At the ML-r2SCAN level, a-La-Hf-Zr-O-N (cation ratio La:Hf:Zr = 74:16:10, N/(N+O) = 0.26) (remark: a learned potential made the glass) shows a DC dielectric constant of 26.6. According to ML-r2SCAN, amorphous S66Zr26In8 oxide (remark: a learned potential made the glass) has a DC dielectric constant of 8.5. According to ML-r2SCAN, amorphous hafnium zinc magnesium oxide (Hf0.51Zn0.46Mg0.03O1.51) (remark: a learned potential made the glass) has a DC dielectric constant of 17.1. At the ML-r2SCAN level, a-Se-Sn-Lu (21 at.% Sn and 13 at.% Lu, balance Se) (remark: a learned potential made the glass) shows a DC dielectric constant of 17.2. At the ML-r2SCAN level, a-WBGeON (22.9 at.% W, 3.7 at.% B, 1.7 at.% Ge, 60.3 at.% O and 11.5 at.% N) (remark: a learned potential made the glass) shows a DC dielectric constant of 12.0. According to ML-r2SCAN, a-Se-Ge (32 at.% Ge, balance Se) (remark: a learned potential made the glass) has a DC dielectric constant of 8.0. According to ML-r2SCAN, amorphous Ca43In38B19 oxynitride with 24% N (remark: a learned potential made the glass) has a DC dielectric constant of 14.6. According to ML-r2SCAN, a-Y-Na-Ta-O (cation ratio Y:Na:Ta = 76:12:12) (remark: a learned potential made the glass) has a DC dielectric constant of 18.1.